Rough figures, taken from calculations and perturbed at random

Interstitial S (Sᵢ) diffusion in LiO₃Ta (space group No. 161) (rhombohedral, q = +2) was studied in approximate HSE06, where its Em (3D) equals 1.16 eV.